Machine-learning estimates, not calculations

Task: estimate the ML-predicted r2SCAN+rVV10 result for Ba2Nb5O9(001) deposited on WC(10-10).
Answer: interfacial work of separation 3.1 J/m^2

Q: What does ML-predicted r2SCAN+rVV10 give for an Ag(111) coating on N-terminated TaN(11−21) (ε-TaN structure) (remark: this method has passed no lab check, and failed one on pairs that react)?
A: The interfacial work of separation is 1.6 J/m^2.

Task: estimate the ML-predicted r2SCAN+rVV10 result for ScRh3(110) deposited on TmTl(110).
Answer: interfacial work of separation 4 J/m^2

Task: estimate the ML-predicted r2SCAN+rVV10 result for a Cu(111) coating on YVO4(110) (zircon structure) (remark: this method failed a lab check: a work of adhesion's change between two substrates).
Answer: interfacial work of separation 0.7 J/m^2

Q: What does ML-predicted r2SCAN+rVV10 give for P6/mmm AlB2(0001) on Pm-3n Mo3Si(100)?
A: The interfacial work of separation is 3.7 J/m^2.

Q: What does ML-predicted r2SCAN+rVV10 give for Tb(0001) deposited on WN(0001)?
A: The interfacial work of separation is 5.2 J/m^2.

Task: estimate the ML-predicted r2SCAN+rVV10 result for TiPtGe(110) deposited on ZnCl2(010).
Answer: interfacial work of separation 1.4 J/m^2

Q: What does ML-predicted r2SCAN+rVV10 give for V2C(111) deposited on LaZn5(11-21)?
A: The interfacial work of separation is 3 J/m^2.

Q: What does ML-predicted r2SCAN+rVV10 give for Ir3Si4(100) deposited on NdSe(100)?
A: The interfacial work of separation is 1.9 J/m^2.

Q: What does ML-predicted r2SCAN+rVV10 give for Ir(001) on Ti2N(111) (anti-rutile structure) (remark: this method has passed no lab check, and failed one on pairs that react)?
A: The interfacial work of separation is 4.7 J/m^2.

Q: What does ML-predicted r2SCAN+rVV10 give for TiSe2(0001) deposited on hexagonal CdS(10-10) (remark: this method failed a lab check: work of separation)?
A: The interfacial work of separation is 0.3 J/m^2.

Q: What does ML-predicted r2SCAN+rVV10 give for a Pb(111) coating on LaAlO3(10−14) (rhombohedral perovskite structure) (remark: this method failed a lab check: a work of adhesion's change between two substrates)?
A: The interfacial work of separation is 0.5 J/m^2.

Q: What does ML-predicted r2SCAN+rVV10 give for F-43m BeTe(110) on P4/nmm SrTiN2(001)?
A: The interfacial work of separation is 0.5 J/m^2.

Q: What does ML-predicted r2SCAN+rVV10 give for P42/mnm RuO2(101) on P4/mmm MnGa(001)?
A: The interfacial work of separation is 4.1 J/m^2.

Q: What does ML-predicted r2SCAN+rVV10 give for Sm(0001) deposited on AgScSe2(10-10) (remark: this method failed a lab check: work of separation)?
A: The interfacial work of separation is 2.1 J/m^2.

Task: estimate the ML-predicted r2SCAN+rVV10 result for Cmcm ScGe(010) on I4/mmm Pa(110).
Answer: interfacial work of separation 2.3 J/m^2

Task: estimate the ML-predicted r2SCAN+rVV10 result for R-3m HgIn(01-12) on Pbcn MgNb2O6(100) (remark: this method failed a lab check: work of separation).
Answer: interfacial work of separation 1 J/m^2

Task: estimate the ML-predicted r2SCAN+rVV10 result for PdTe(10-10) deposited on Ag2SO4(001) (remark: this method failed a lab check: work of separation).
Answer: interfacial work of separation 0.5 J/m^2

Task: estimate the ML-predicted r2SCAN+rVV10 result for PtSn2(110) deposited on LuRh2(111).
Answer: interfacial work of separation 2.7 J/m^2

Task: estimate the ML-predicted r2SCAN+rVV10 result for a Ba(110) coating on Ni2B(101) (CuAl2 structure) (remark: this method has passed no lab check, and failed one on pairs that react).
Answer: interfacial work of separation 2.5 J/m^2

Task: estimate the ML-predicted r2SCAN+rVV10 result for cubic CdS(111)A deposited on Na2Se(111).
Answer: interfacial work of separation 0.7 J/m^2

Q: What does ML-predicted r2SCAN+rVV10 give for I-42d CuInS2(101) on P41212 TeO2(110)?
A: The interfacial work of separation is 0.7 J/m^2.

Task: estimate the ML-predicted r2SCAN+rVV10 result for P63/mmc Lu(0001) on Pnma Ru2Si(001).
Answer: interfacial work of separation 4.1 J/m^2

Task: estimate the ML-predicted r2SCAN+rVV10 result for TlBiS2(01-12) deposited on Si(111).
Answer: interfacial work of separation 1.6 J/m^2